Surrogate-model predictions for real and hypothetical materials

| Crystal | Space group | Functional | Im ε_inter at ħω = 1 eV |
|---|---|---|---|
| Cr6Ni16Si7 | Cmce | ML-r²SCAN | 46.2 |
| HfRhO4 | P2/m | ML-r2SCAN+U | 3.15 |
| Al2Zn9In2Ge4Pt6 | P4/mmm | ML-r²SCAN | 35.6 |
| BaScGe | P4/nmm | ML-r²SCAN | 9.6 |
| cesium-I | - | ML-r²SCAN | 0.94 |
| Ti6ZnAl3 | Fm-3m | ML-r²SCAN | 38.4 |
| La3YFe3Mo9Ru6 | P6/mmm | ML-r²SCAN | 54.7 |
| HfZr3Cr8SiIr | R3m | ML-r²SCAN | 47.6 |
| ZrRuRhZn | F-43m | ML-r²SCAN | 22.8 |
| Y7Ni2Sn6Pt | P1 | ML-r2SCAN+rVV10 | 26.6 |
| Ta3Nb3Zn4In6 | P-31m | ML-r²SCAN | 33.7 |
| La3RuGa3Ag2 | P-62m | ML-r²SCAN | 33.4 |
| YGa2Al | P-3m1 | ML-r²SCAN | 43.4 |
| NaCo2Si4 | R-3m | ML-r²SCAN | 15.3 |
| YScCuSn | P4mm | ML-r²SCAN | 23.8 |
| Ti3Co2Ag | P4/mmm | ML-r²SCAN | 28.6 |